Estimates, from a fitted model

Columns: ML-estimated band gap [electron-volts]; ML-estimated modulus of elasticity [GPa]; ML-estimated modulus of compression [GPa]; ML-estimated Debye temperature [K]
Cs4Sn3PbBr12, 1.8 21.5 17.0 132
Y0.5Gd0.5CoO3, 1.4 236 188 503
Ba0.1Ca0.9Ti0.4Zr0.6O3, 3.7 235 155 582
Fe2H6C5S11, 2.6 22.7 15.9 250
Al0.99P0.99Ga0.01As0.01, 2.5 122 88 527
K3Ta2SbS11 [Cc], 2.1 27.0 19.2 195
LiNdSe2, 2.4 63 42.5 246
Cs0.08K2.92NdP2S8, 3.2 27.4 20.5 217